BiMo2IrSe2 in C2/m by ML-DD-RSH-CAM with spin-orbit coupling => predicted band gap 0.17 eV
MgZrRhTl in F-43m by ML-HSE06 => predicted band gap 0.80 eV
HfZrRu2Te2 in P-4m2 by ML-HSE06 => predicted band gap 1.32 eV
BaMoF6 in R-3 by ML-HSE06 => predicted band gap 2.16 eV
Bi4S3 in C2/m by ML-HSE06 => predicted band gap 0.00 eV
SrSO3 (strontium sulfite) in Ama2 by ML-HSE06 => predicted band gap 5.90 eV
Zn4CdSiGeO10 in P2 by ML-DD-r2SCANH with spin-orbit coupling => predicted band gap 4.79 eV
ZnGa2S4 (zinc thiogallate) in I-4 by ML-DD-RSH-CAM with spin-orbit coupling => predicted band gap 4.19 eV
Se9H14Br2O2 in P-1 by ML-HSE06 => predicted band gap 2.40 eV
C15H14BrNO3 in P-1 by ML-HSE06 => predicted band gap 3.56 eV
UHCl6 in P-1 by ML-HSE06 => predicted band gap 3.30 eV
Ba2SrFeGe11CN19 in C2 by ML-HSE06 => predicted band gap 3.02 eV
Ga3BAs4 in I-42m by ML-HSE06 => predicted band gap 1.60 eV
RbScSe2 in P-3m1 by ML-HSE06 => predicted band gap 2.21 eV
La6GeTe2O3 in C2/m by ML-HSE06 => predicted band gap 0.00 eV
LaSbOTe2 in P4/nmm by ML-HSEsol => predicted band gap 0.19 eV